formula, functional, remark, electron tunneling barrier [eV]
amorphous Ga2O3 on InAs, ML-r²SCAN with hybrid band edges, a learned potential made the glass; this method failed a lab check, 1.23
amorphous Y₀.₆Hf₀.₄O₁.₇ gate dielectric on MoSe₂ monolayer, ML-r²SCAN with hybrid band edges, a learned potential made the glass; this method failed a lab check, 2.79
amorphous Y₀.₆Mg₀.₄O₀.₇₉N₀.₃₄ gate dielectric on MoS₂ monolayer, ML-r²SCAN with hybrid band edges, a learned potential made the glass; this method failed a lab check, 2.45
amorphous Sr₀.₈B₀.₂O₁.₁ gate dielectric on MoS₂ monolayer, ML-r²SCAN with hybrid band edges, a learned potential made the glass; this method failed a lab check, 3.29
amorphous Ca₀.₈Ta₀.₂O₁.₁₁As₀.₁₂ gate dielectric on GaN, ML-r²SCAN with hybrid band edges, a learned potential made the glass; this method failed a lab check, 1.27
amorphous Ca0.9Hf0.1O1.1 on GaN, ML-r²SCAN with hybrid band edges, a learned potential made the glass; this method failed a lab check, 1.15
amorphous La₀.₆Ga₀.₄O₁.₅ gate dielectric on MoS₂ monolayer, ML-r²SCAN with hybrid band edges, a learned potential made the glass; this method failed a lab check, 3.09
amorphous NbScO4 on 4H-SiC, ML-r²SCAN with hybrid band edges, a learned potential made the glass; this method failed a lab check, -0.12